ML estimates for known or invented materials (not simulated directly)

YNi2Ga [P63/mmc] by ML-r2SCAN meta-GGA => density of electronic states at ε_F 0.61 per eV per atom
amorphous 74SiO2–26TiO2 (mol%) by ML-r²SCAN+rVV10 (remark: a learned potential made the glass) => avg. bond length 1.68 Å
V4SnGaC2 [P-6m2] by ML-r2SCAN meta-GGA => reflectivity for light of wavelength 550 nm 50 %
AlCr6In2As3S18 [P21/m] by ML-r2SCAN meta-GGA => phonon free energy F_ph(600 K) -107 meV atom⁻¹
PdZn2GeTe4 [I-42m] by ML-r²SCAN+rVV10 => shear wave velocity 1.9 km s⁻¹
intermetallic Sc4Ir2Cu [R-3m] by ML-r2SCAN meta-GGA => DOS at E_F with SOC 0.60 per eV per atom
Mn2Al2GaSi2Ru2 [P4/mmm] by ML-r2SCAN meta-GGA (remark: probably metallic, and in good metals electrons carry most of the heat) => minimal lattice thermal conductivity (k_min) 1.5 W/(m·K)
MgTeF5 [P21/c] by ML-r²SCAN+U shifted to the HSE06 gap => zero-frequency electronic refractive index 1.57